Machine-learning estimates, not calculations

{"compound": "ZnS", "system": "Si(i) in charge state 0, zinc-blende", "method": "surrogate HSE06", "diffusion barrier [eV]": 0.78}
{"compound": "ZrO2", "space_group": "P42/nmc", "system": "Cr interstitial, q = +2, tetragonal", "method": "ML-estimated r2SCAN", "hopping barrier for long-range diffusion [eV]": 2.25}